Approximate values from a learned model (not first-principles results)

Formula	Method	Remark	Work of separation [J/m²]
zircon-type HfSiO<sub>4</sub> (110)/trigonal AgScSe<sub>2</sub> (10-10)	ML-r2SCAN+rVV10	this method failed a lab check	0.78
rhombohedral IrF<sub>3</sub> (0001)/trigonal CaCd<sub>2</sub>P<sub>2</sub> (10-11), coincidence cell 3	ML-r2SCAN+rVV10	this method failed a lab check	2.30
tetragonal SnO<sub>2</sub> (110)/orthorhombic CoAsS (100), coincidence cell 4	ML-r2SCAN+rVV10	this method failed a lab check	1.22
tetragonal AgGaSe<sub>2</sub> (110)/cubic Ca<sub>3</sub>SnO (110)	ML-r2SCAN+rVV10	this method failed a lab check	1.33
orthorhombic Bi<sub>2</sub>TeO<sub>6</sub> (010)/cubic BeS (110)	ML-r2SCAN+rVV10	this method failed a lab check	1.42
Pnma IrSi(011) on P-6m2 ZrTe(10-11)	ML-r2SCAN+rVV10	this method failed a lab check	2.71
Cu3Au-type NbIr<sub>3</sub> (100)/cubic CaS (100)	ML-r2SCAN+rVV10	this method failed a lab check	1.69
orthorhombic CuTe (001)/cubic CdF<sub>2</sub> (111)	ML-r2SCAN+rVV10	this method failed a lab check	0.34
rhombohedral InGaZnO<sub>4</sub> (11-20)/cubic SiC<sub>2</sub>N<sub>4</sub> (110)	ML-r2SCAN+rVV10	this method failed a lab check	0.59
trigonal ZrS<sub>2</sub> (0001)/rhombohedral MgB<sub>9</sub>N (0001)	ML-r2SCAN+rVV10	this method failed a lab check	0.89
body-centered cubic Li (110)/orthorhombic Sb<sub>2</sub>Se<sub>3</sub> (100)	ML-r2SCAN+rVV10	this method failed a lab check	1.94
stannite-type Cu<sub>2</sub>CdSnTe<sub>4</sub> (001)/tetragonal Ba<sub>2</sub>PbO<sub>4</sub> (001)	ML-r2SCAN+rVV10	this method failed a lab check	0.68
tetragonal Hf<sub>3</sub>Te<sub>2</sub> (001)/hexagonal CdSe (10-10)	ML-r2SCAN+rVV10	this method failed a lab check	0.28
α-Tl (10-10)/cubic Cu<sub>3</sub>TaS<sub>4</sub> (100)	ML-r2SCAN+rVV10	this method failed a lab check	0.72
cubic CsH (110)/monoclinic As<sub>2</sub>Se<sub>3</sub> (010)	ML-r2SCAN+rVV10	this method failed a lab check	0.42
hexagonal Ta<sub>2</sub>GaC (0001)/orthorhombic Cu<sub>3</sub>AsS<sub>4</sub> (010)	ML-r2SCAN+rVV10	this method failed a lab check	3.83
ReO3-type ScF<sub>3</sub> (110)/hexagonal MoN (10-10)	ML-r2SCAN+rVV10	this method failed a lab check	1.43
chalcopyrite CaGeN<sub>2</sub> (110)/cubic GaN (110)	ML-r2SCAN+rVV10	this method failed a lab check	2.30
cubic RbMnF<sub>3</sub> (111)/cubic Ge (111)	ML-r2SCAN+rVV10	this method failed a lab check	0.85
Pnnm CuSe2(001) on F-43m ZnTe(110)	ML-r2SCAN+rVV10	this method failed a lab check	0.34
B3 BeTe (110)/hexagonal MoC (10-10)	ML-r2SCAN+rVV10	this method failed a lab check	1.54
P4/mbm V3B2(100) on I4/mcm FeSn2(110)	ML-r2SCAN+rVV10	this method failed a lab check	3.70
I41/a HfGeO4(001) on Pnma NiSi(001)	ML-r2SCAN+rVV10	this method failed a lab check	1.58
Fm-3m CaO(100) on F-43m InP(111)B	ML-r2SCAN+rVV10	this method failed a lab check	0.89
tetragonal MoO<sub>2</sub> (100)/tetragonal CuGaSe<sub>2</sub> (110)	ML-r2SCAN+rVV10	this method failed a lab check	0.43
hexagonal NiSb (10-10)/MgCu2-type YNi<sub>2</sub> (110)	ML-r2SCAN+rVV10	this method failed a lab check	2.85
cubic NbRuSb (100)/tetragonal CuGaS<sub>2</sub> (101)	ML-r2SCAN+rVV10	this method failed a lab check	1.65
Pm-3m NiAl(110) on C2/m Ca2Ge3O10(100)	ML-r2SCAN+rVV10	this method failed a lab check	2.55
hexagonal InGaO<sub>3</sub> (10-12)/monoclinic Pb<sub>2</sub>O<sub>3</sub> (100)	ML-r2SCAN+rVV10	this method failed a lab check	1.14
body-centered cubic K (110)/cubic NbRuSb (110), coincidence cell 2	ML-r2SCAN+rVV10	this method failed a lab check	0.96
tetragonal Zr<sub>2</sub>Ni (101)/hexagonal Tc (0001)	ML-r2SCAN+rVV10	this method failed a lab check	4.34
Pnma CaSnO3(100) on Im-3m Mo(110)	ML-r2SCAN+rVV10	this method failed a lab check	3.36